Surrogate-model predictions

formula; space group; system; theory; remark; result
monoclinic ZrO2; P21/c; single Mn interstitial adjacent to Mg on the Zr sublattice; ML-estimated HSE06; shallow levels aren't counted; thermodynamic charge transition level (+3/+2) from the valence band 0.15 eV
4H-SiC; -; Mn on C's site next to Zn on Si's site; ML-HSE06; shallow levels aren't counted; transition level above valence band (0/-1) 1.57 eV
quartz (SiO2); P3_221; B-on-Si substitution complexed with an interstitial vanadium atom; ML-DFT-HSE06; shallow levels aren't counted; transition level above valence band (0/-1) 6.94 eV
ceria (CeO2); Fm-3m; N in place of one O atom next to Y at a Ce site; ML-estimated HSE06; shallow levels aren't counted; E(+2/+1) − E_VBM 1.77 eV